Crystal & Theory & Remark & Unrelaxed work of separation [J/m²] \\
\hline
a-SiO2/crystalline Hf3ZrC4 interface & ML-r2SCAN & a learned potential made the glass & 1.01 \\
a-HfO2/crystalline WSbN2 interface & ML-r2SCAN & a learned potential made the glass & 1.18 \\
a-Al2O3/Co3Al interface & ML-r2SCAN & a learned potential made the glass & 1.70 \\
Hf3Lu on amorphous HfO2 & ML-r2SCAN & a learned potential made the glass & 3.83 \\
a-Al2O3/MoTa interface & ML-r2SCAN & a learned potential made the glass & 2.65 \\
a-HfO2/crystalline Ga3Ni interface, with 2 interfacial O atoms per nm² & ML-r2SCAN & a learned potential made the glass & 1.72 \\
a-HfSiO4/crystalline PdVN2 interface & ML-r2SCAN & a learned potential made the glass & 1.08 \\
a-ZrO2/crystalline TiW interface, with 4.5 interfacial O atoms per nm² & ML-r2SCAN & a learned potential made the glass & 4.03 \\
a-ZrO2/W3Al interface, with 4.5 interfacial O atoms per nm² & ML-r2SCAN & a learned potential made the glass & 3.44 \\
a-SiO2/CoTi interface & ML-r2SCAN & a learned potential made the glass & 2.29 \\
crystalline Rh on amorphous ZrO2 & ML-r2SCAN & a learned potential made the glass & 1.43 \\
a-ZrO2/ScW interface & ML-r2SCAN & a learned potential made the glass & 4.34 \\
Nb3Au on amorphous HfSiO4 & ML-r2SCAN & a learned potential made the glass & 1.25 \\
a-HfO2/largely disordered Au3Ca interface, with 4.5 interfacial O atoms per nm² & ML-r2SCAN & a learned potential made the glass & 3.18 \\
Sr3Ca on amorphous ZrO2 & ML-r2SCAN & a learned potential made the glass & 3.11 \\
LaZn on amorphous SiO2 & ML-r2SCAN & a learned potential made the glass & 2.31 \\
BaIr on amorphous Al2O3 with 4.5 O/nm² between them & ML-r2SCAN & a learned potential made the glass & 1.96 \\
a-SiO2/crystalline niobium nitride interface & ML-r2SCAN & a learned potential made the glass & 1.10 \\
a-HfO2/crystalline Ti3Zr interface, with 2 interfacial O atoms per nm² & ML-r2SCAN & a learned potential made the glass & 4.22 \\
a-SiO2/Pt3Be interface & ML-r2SCAN & a learned potential made the glass & 0.64 \\
a-ZrO2/W3La interface & ML-r2SCAN & a learned potential made the glass & 3.01 \\
a-Al2O3/Ru3Mn interface, with 7 interfacial O atoms per nm² & ML-r2SCAN & a learned potential made the glass & 1.59 \\
a-ZrO2/crystalline Au3V interface, with 7 interfacial O atoms per nm² & ML-r2SCAN & a learned potential made the glass & 2.98 \\
AuCa on amorphous Al2O3 with 2 O/nm² between them & ML-r2SCAN & a learned potential made the glass & 2.31 \\